Surrogate-model predictions

ML-predicted r2SCAN+rVV10 run on Cmcm Fe3Al2Si4(010) on Pm-3m MgAg(100) finished: ideal work of separation = 2.37 J/m2
ML-predicted r2SCAN+rVV10 run on CuPd (110)/SrF2 (111) (remark: this method failed a lab check: a work of adhesion's change between two substrates) finished: ideal work of separation = 0.58 J/m2
ML-predicted r2SCAN+rVV10 run on orthorhombic Ca2Si (001) with a trigonal Li2ZrF6 (10-10) overlayer finished: ideal work of separation = 0.51 J/m2
ML-predicted r2SCAN+rVV10 run on orthorhombic ScAlO3 (100) with a fcc Ni (110) overlayer (remark: this method failed a lab check: work of separation) finished: ideal work of separation = 2.03 J/m2
ML-predicted r2SCAN+rVV10 run on CsCl-type YbIn (100) with an orthorhombic HfSi (210) overlayer finished: ideal work of separation = 2.05 J/m2
ML-predicted r2SCAN+rVV10 run on cubic HoTe (100) with an ε-Cu15Si4 (100) overlayer finished: ideal work of separation = 1.73 J/m2
ML-predicted r2SCAN+rVV10 run on Fd-3m LaRu2(110) on P2/c InTaO4(110) (remark: this method failed a lab check: work of separation) finished: ideal work of separation = 2.65 J/m2
ML-predicted r2SCAN+rVV10 run on NiAl (110)/YAlO3 (100) (remark: this method failed a lab check: a work of adhesion's change between two substrates) finished: ideal work of separation = 1.41 J/m2
ML-predicted r2SCAN+rVV10 run on tetragonal Bi2O2Se (103) with a CrB-type NiB (110) overlayer (remark: this method failed a lab check: work of separation) finished: ideal work of separation = 1.56 J/m2
ML-predicted r2SCAN+rVV10 run on hexagonal TiSe (10-10) with a trigonal Ti6O (10-10) overlayer finished: ideal work of separation = 2.69 J/m2
ML-predicted r2SCAN+rVV10 run on TaN (10-10) [P-62m] with an orthorhombic Ru4Si3 (001) overlayer finished: ideal work of separation = 3.91 J/m2
ML-predicted r2SCAN+rVV10 run on tetragonal CoPt (001) with a trigonal PtSe2 (0001) overlayer finished: ideal work of separation = 1.93 J/m2
ML-predicted r2SCAN+rVV10 run on tetragonal Ni3P (101) with a cubic MgPd (110) overlayer finished: ideal work of separation = 2.68 J/m2
ML-predicted r2SCAN+rVV10 run on β-BeO2H2 (011) with an orthorhombic NbB (001) overlayer (remark: this method failed a lab check: work of separation) finished: ideal work of separation = 1.07 J/m2
ML-predicted r2SCAN+rVV10 run on P4/mbm V3B2(110) on P-6m2 ZrTe(10-10) finished: ideal work of separation = 2.38 J/m2
ML-predicted r2SCAN+rVV10 run on α-B6O (0001) with an α-Ti3SiC2 (0001) overlayer (remark: this method failed a lab check: work of separation) finished: ideal work of separation = 4.86 J/m2
ML-predicted r2SCAN+rVV10 run on tetragonal Pd4S (001) with a tetragonal MoSi2 (001) overlayer finished: ideal work of separation = 4.53 J/m2
ML-predicted r2SCAN+rVV10 run on P-43m Cu3TaSe4(100) on P-43m Cu3NbS4(100) finished: ideal work of separation = 1.24 J/m2
ML-predicted r2SCAN+rVV10 run on orthorhombic Cu2GeTe3 (010) with a body-centered tetragonal In (101) overlayer finished: ideal work of separation = 0.62 J/m2
ML-predicted r2SCAN+rVV10 run on P63/mmc Hf(10-10) on Pbcm TlF(001) (remark: this method failed a lab check: work of separation) finished: ideal work of separation = 2.3 J/m2
ML-predicted r2SCAN+rVV10 run on CuAu(101) on LaAlO3(10−14) (rhombohedral perovskite structure) (remark: this method failed a lab check: a work of adhesion's change between two substrates) finished: ideal work of separation = 1.18 J/m2
ML-predicted r2SCAN+rVV10 run on cubic CoSi2 (110) with a tetragonal Ni2B (211) overlayer finished: ideal work of separation = 4.15 J/m2
ML-predicted r2SCAN+rVV10 run on I4122 CdAs2(100) on P4/nmm LaSF(001) finished: ideal work of separation = 0.6 J/m2
ML-predicted r2SCAN+rVV10 run on Pt(001) on Ga2O3(010) (β-gallia structure) (remark: this method failed a lab check: a work of adhesion's change between two substrates) finished: ideal work of separation = 1.97 J/m2